# Learned estimates of DFT results for possibly hypothetical materials (not first-principles results)

[ML-DFT (r2SCAN)] tetragonal KMg₂SbP in P4/nmm: electronic density of states at the Fermi level N(EF) = 0.228 per eV per atom
[ML-DFT (r2SCAN)] Sr3Tc in P63/mmc: electronic density of states at the Fermi level N(EF) = 0.82 per eV per atom
[ML-r2SCAN+rVV10] hexagonal Dy₂Co₁₂P₇ in P-6: electronic density of states at the Fermi level N(EF) = 0.347 per eV per atom
[ML-DFT (r2SCAN)] monoclinic Sr₅Ga₂Al in C2: electronic density of states at the Fermi level N(EF) = 0.576 per eV per atom
[ML-DFT (r2SCAN)] orthorhombic FeCoAs₂ in Pmn2₁: electronic density of states at the Fermi level N(EF) = 0.250 per eV per atom
[ML-DFT (r2SCAN)] monoclinic La₈Co₂Ir in C2/m: electronic density of states at the Fermi level N(EF) = 0.90 per eV per atom
[ML-DFT (PBEsol)] orthorhombic Rb₂₀V₅O₄ in I222: electronic density of states at the Fermi level N(EF) = 0.70 per eV per atom
[ML-r2SCAN+rVV10] trigonal Ta₃Nb₂Mo₄ in P-3m1: electronic density of states at the Fermi level N(EF) = 0.67 per eV per atom
[ML-DFT (r2SCAN)] rhombohedral Rb₂Ga(IO₃)₆ in R-3: electronic density of states at the Fermi level N(EF) = 0.303 per eV per atom
[ML-DFT (r2SCAN)] CaVGe in P63/mmc: electronic density of states at the Fermi level N(EF) = 0.400 per eV per atom
[ML-DFT (r2SCAN)] monoclinic SnIr₂O₆ in P2₁/c: electronic density of states at the Fermi level N(EF) = 0.290 per eV per atom
[ML-r2SCAN+rVV10] monoclinic BaIn₃PdRh₂ in P2₁: electronic density of states at the Fermi level N(EF) = 0.483 per eV per atom